ML estimates for materials that may not exist (not first-principles results).

According to ML-r2SCAN+rVV10, the (103) surface of Ca2BeH2F4 (I-42m) has a surface energy per unit area of 0.69 J/m^2.